Formula	Functional	Remark	ΦBp [eV]
NbSe₂(0001) [P6₃/mmc]/ZnO(112̄0) [P6₃mc]	ML-r2SCAN+rVV10 with HSE06 band edges	this method failed a lab check	1.05
LiGa(111) [Fd3̄m]/TiO₂(100) [P4₂/mnm]	ML-r2SCAN+rVV10 with HSE06 band edges	this method failed a lab check	2.91
P6322 Ni3N(0001) on Cmc21 Ge2ON2(110)	ML-r2SCAN+rVV10 with HSE06 band edges	this method failed a lab check	2.78
CuAl₂(110) [I4/mcm]/LiNbO₂(0001) [P6₃/mmc]	ML-r2SCAN+rVV10 with HSE06 band edges	this method failed a lab check	0.18
LiTl(100) [Pm3̄m]/MgAl₂Se₄(0001) [R3̄m]	ML-r2SCAN+rVV10 with HSE06 band edges	this method failed a lab check	2.02
TaB(010) [Cmcm]/BaS₃(100) [P4̄2₁m]	ML-r2SCAN+rVV10 with HSE06 band edges	this method failed a lab check	1.21
Nb₂GaC(0001) [P6₃/mmc]/RbPrSe₂(101̄4) [R3̄m]	ML-r2SCAN+rVV10 with HSE06 band edges	this method failed a lab check; 4f levels left out	2.31
Ta₂N(101̄0) [P3̄1m]/As₂S₃(010) [P2₁/c]	ML-r2SCAN+rVV10 with HSE06 band edges	this method failed a lab check	1.25
P213 CoSi(110) on Fm-3m YN(100)	ML-r2SCAN+rVV10 with HSE06 band edges	this method failed a lab check	1.12
TaSe₃(102̄) [P2₁/m]/CaCrO₄(100) [I4₁/amd]	ML-r2SCAN+rVV10 with HSE06 band edges	this method failed a lab check	3.03
Immm Nb3B4(001) on Pnma BaSi2O5(100)	ML-r2SCAN+rVV10 with HSE06 band edges	this method failed a lab check	5.78
TaSi₂(101̄1) [P6₄22]/PbSe(100) [Fm3̄m]	ML-r2SCAN+rVV10 with HSE06 band edges	this method failed a lab check	0.48
YP(100) [Fm3̄m]/CaIn₂P₂(0001) [P6₃/mmc], coincidence cell 2	ML-r2SCAN+rVV10 with HSE06 band edges	this method failed a lab check	-0.11
Hf₃AlN(010) [Cmcm]/GaN(101̄0) [P6₃mc]	ML-r2SCAN+rVV10 with HSE06 band edges	this method failed a lab check	2.41
Ag(111) [Fm3̄m]/Si₃Ge(210) [P4̄m2] [diamond structure (310)], coincidence cell 2	ML-r2SCAN+rVV10 with HSE06 band edges	this method failed a lab check	0.25
TaNi₃(001) [Pmmn]/Mg₂PN₃(100) [Cmc2₁]	ML-r2SCAN+rVV10 with HSE06 band edges	this method failed a lab check	2.20